# Learned estimates of DFT results for known or invented materials (not calculations)

CaZr2GaN (P4/mmm) by ML-r2SCAN+rVV10 → intensity reflection coefficient at 650 nm 49.4 %
tetragonal AgAlNi (P4/nmm, no. 129) by ML-DFT-r2SCAN → intensity reflection coefficient at 650 nm 62.3 %